A fitted model's guesses for known or invented materials (not simulated directly).

SiC(110) [F-43m] with a Ta3Al2C(100) [P4132] overlayer, lattice match 2 | ML-r2SCAN+rVV10 with HSE06 band edges (remark: this method failed a lab check) | electron barrier 0.59 eV
P63/mmc Zr(10-10) on P42/mnm ZnF2(100) | ML-r2SCAN+rVV10 with HSE06 band edges (remark: this method failed a lab check) | electron barrier 0.79 eV
In4Te3(010) [Pnnm] with an YSi2(103) [I41/amd] overlayer | ML-r2SCAN+rVV10 with HSE06 band edges (remark: this method failed a lab check) | electron barrier 0.29 eV
SrTiO3(100) [Pm-3m] with a ScAs(100) [Fm-3m] overlayer | ML-r2SCAN+rVV10 with HSE06 band edges (remark: this method failed a lab check) | electron barrier 0.24 eV